tetragonal ScNiIrSi₃ (I4/mmm) was studied in ML-r2SCAN, where its magnetisation μ0M equals 0.021 T.